Machine-learning estimates for known or invented materials

With ML-r2SCAN meta-GGA, we obtain for rhombohedral Ti5PN4 (space group R-3m) an energy of the lowest-lying plasmon of 16 eV.
Calculations on a neutral Hf vacancy in CuHf3 (space group I4/mmm) (Hf-rich) with ML-r2SCAN meta-GGA yield a change in net magnetic moment of 0.0 μB.